zinc hafnium zirconium aluminum oxide glass (Zn0.35Hf0.28Zr0.2Al0.17O1.565)
functional: ML-r2SCAN meta-GGA
remark: a learned potential made the glass
dielectric constant κ (static): 16.8